- Sb<sub>3</sub>VMn<sub>8</sub> (space group P1): ML-r2SCAN K<sub>0</sub> 59 GPa
- ordered Al<sub>0.5</sub>Ga<sub>0.5</sub>W (space group Pnma): ML-r2SCAN K<sub>0</sub> 191 GPa
- Y<sub>6</sub>In<sub>10</sub>Ni<sub>3</sub>Pd<sub>9</sub> (space group P-62m): ML-r2SCAN K<sub>0</sub> 105 GPa
- VMn2Si6 (space group C222): ML-r2SCAN K<sub>0</sub> 196 GPa
- SrZn<sub>2</sub>Cu<sub>2</sub>Sb<sub>2</sub>Au<sub>28</sub> (space group I4/mmm): ML-PBEsol K<sub>0</sub> 136 GPa
- Sr<sub>2</sub>VC<sub>18</sub>H<sub>18</sub>I<sub>6</sub> (space group P-3): ML-r2SCAN+rVV10 K<sub>0</sub> 34.9 GPa
- Ba<sub>24</sub>ZnIn<sub>7</sub>Ni<sub>4</sub>N<sub>4</sub> (space group C2/m): ML-r2SCAN K<sub>0</sub> 21.7 GPa
- Nb4Si18Te17 (space group R3m): ML-r2SCAN+rVV10 K<sub>0</sub> 38.3 GPa